# A fitted model's guesses for known or invented materials (not simulated directly)

| compound | symmetry | functional | shear modulus [GPa] |
|---|---|---|---|
| tetragonal ZrTa2TiMn2Fe2 | P4/mmm | ML-r²SCAN | 106 |